Rough figures, taken from calculations and perturbed at random.

For a system consisting of cubic ZrRu (110) deposited on columbite CaNb2O6 (100) (remark: this method failed a lab check: a barrier's change between two metals on one substrate), the approximate r²SCAN+rVV10 with HSE06 band edges n-type barrier height is about 1.06 eV.
When Sn(100) on HfGeO4(112) (scheelite structure) is treated with approximate r²SCAN+rVV10 with HSE06 band edges, the n-type barrier height is about 2.59 eV.
Using approximate r²SCAN+rVV10 with HSE06 band edges, we find that the n-type barrier height for orthorhombic YGe3 (001) deposited on cubic Ge (111) (remark: this method failed a lab check: a barrier's change between two metals on one substrate) is 0.51 eV.
If you need the n-type barrier height for NbCrN/β-Ga2O3 (001) (remark: this method failed its lab check), approximate r²SCAN with HSE06 band edges gives about -0.03 eV.
According to approximate r²SCAN+rVV10 with HSE06 band edges, the n-type barrier height for bcc Cr (100) deposited on cubic Si (100) (remark: this method failed a lab check: a barrier's change between two metals on one substrate) equals about 1.0 eV.
Based on approximate r²SCAN with HSE06 band edges, the n-type barrier height for Tl/AlGaN2 (000-1) (remark: this method failed its lab check) is estimated at 3.5 eV.
